an ML model of the study of adsorption in HSE06 (starting from r2SCAN's structures) gives the (010) surface of In2ScP3 (Pmn21) a CO adsorption energy (HSE06) of -0.41 eV.
ML-DFT (r2SCAN) gives the (100) surface of Ca2 N9 Sr1 Zr6 (Pmm2) a DFT-r2SCAN adsorption energy of atomic fluorine of -2.64 eV.
ML-BEEF-vdW, on RPBE's structures predicts that the (111) surface of Au7 Fe11 Si2 (P-4m2) has a BEEF-vdW oxygen adsorption energy E_ads of -0.52 eV.
ML-DFT (r2SCAN) predicts that the (10-10) surface of Ag1 In1 Sc1 (P-6m2) has a DFT-r2SCAN adsorption energy of atomic fluorine of -2.50 eV.
ML-DFT (r2SCAN) gives the (10-10) surface of Lu2InSi2 (P-6m2) a DFT-r2SCAN adsorption energy of atomic chlorine of -2.38 eV.
ML-RPBE predicts that the (10-1) surface of Ga1 Hf5 S8 (C2/m) has an Ead of O using RPBE of -1.10 eV.
ML-RPBE gives the (001) surface of Fe1 Ge1 Sr1 (Pnma) a RPBE Ead(CO) of -0.98 eV.
ML-DFT (r2SCAN) predicts that the (010) surface of Cu3 Y2 (Cmcm) has a DFT-r2SCAN adsorption energy of atomic chlorine of -2.97 eV.
ML-RPBE predicts that the (0001) surface of Dy1 Mo6 S8 (R-3) has an Ead of C using RPBE of 3.37 eV.
ML-RPBE predicts that the (102) surface of Co2Cu6NiPt3Au20 (P-42m) has a RPBE Ead(CH3) of 0.84 eV.
ML-RPBE gives the (001) surface of Bi2 Mn3 S2 (C2/m) an Ead of H using RPBE of 0.43 eV.
ML-RPBE predicts that the (0001) surface of Sr2PtFe (R3m) has an Ead of N using RPBE of -0.12 eV.
ML-RPBE gives the (100) surface of MgPtSi3 (I4mm) an Ead of N using RPBE of -0.70 eV.
ML-RPBE predicts that the (141) surface of Au6 Cu6 La1 (Immm) has an Ead of O using RPBE of 0.08 eV.
ML-RPBE predicts that the (111) surface of manganese disulfide (MnS2) (Fd-3m) has an Ead of O using RPBE of 1.24 eV.
an ML model of the study of adsorption in HSE06 (starting from r2SCAN's structures) predicts that the (100) surface of NaS2 (Pa-3) has an Ead of H using HSE06 of 0.39 eV.
ML-RPBE gives the (10-11) surface of LiMn13Fe5Pt (P-6m2) an Ead of O using RPBE of -1.42 eV.
ML-RPBE gives the (011) surface of Li2 Ni1 Sb2 Zn1 (Pna21) an Ead of H using RPBE of -0.10 eV.
ML-RPBE predicts that the (103) surface of Ga6 Zn1 (Immm) has an Ead of C using RPBE of 3.67 eV.
ML-DFT (r2SCAN) predicts that the (01-11) surface of Au2 Na1 Po2 (P-3m1) has a COOH adsorption energy using the regularized-restored SCAN (r²SCAN) functional of -0.29 eV.
ML-DFT (r2SCAN) gives the (10-10) surface of Ga1 Nb1 (P63/mmc) a DFT-r2SCAN adsorption energy of atomic nitrogen of -1.68 eV.
an ML model of the study of adsorption in HSE06 (starting from r2SCAN's structures) predicts that the (111) surface of Au4 In3 Sb1 (Pmm2) has an Ead of N using HSE06 of 1.79 eV.
an ML model of the study of adsorption in HSE06 (starting from r2SCAN's structures) gives the (105) surface of Cu2 Ni1 Sc1 (I4/mmm) an Ead of F using HSE06 of -2.12 eV.
ML-DFT (r2SCAN) predicts that the (0001) surface of Al8 O16 Ra1 Sr3 (P-31m) has an OH adsorption energy using the regularized-restored SCAN (r²SCAN) functional of 1.56 eV.
ML-RPBE gives the (101) surface of Ir3GaS4 (P4/mmm) a RPBE Ead(CO) of -1.57 eV.
an ML model of the study of adsorption in HSE06+D4 (starting from r2SCAN's structures) predicts that the (100) surface of Ag1 Ga1 Li2 (F-43m) has an adsorption energy E_ads of CO calculated using HSE06 with the D4 dispersion correction of -0.91 eV.
ML-RPBE predicts that the (0001) surface of Co8 Fe1 Zr3 (R3m) has an Ead of N using RPBE of -1.17 eV.
ML-RPBE gives the (130) surface of Tb1 Zn5 (Cmmm) an Ead of H using RPBE of -0.16 eV.
an ML model of the study of adsorption in HSE06 (starting from r2SCAN+rVV10's structures) predicts that the (011) surface of Ag2 Ba6 Br1 H3 O4 S1 (P21/c) has a CO adsorption energy (HSE06) of -0.54 eV.
ML-DFT (r2SCAN) predicts that the (114) surface of BaMgGaGe2 (I-4m2) has a COOH adsorption energy using the regularized-restored SCAN (r²SCAN) functional of -1.36 eV.
an ML model of the study of adsorption in HSE06+D4 (starting from r2SCAN's structures) gives the (122) surface of ordered Hf0.5Ti4.5In (Amm2) an adsorption energy E_ads of OH calculated using HSE06 with the D4 dispersion correction of -2.85 eV.
an ML model of the study of adsorption in HSE06 (starting from r2SCAN's structures) predicts that the (310) surface of S1 Sb2 Sc6 (C2/m) has an Ead of H using HSE06 of -1.38 eV.